Calculated results with some random noise added

[approximate HSE06] bulk hexagonal BN, interstitially diffusing Mo in the +2 charge state, unpaired electrons: 2: migration barrier (within the (0 0 1) plane) = 1.82 eV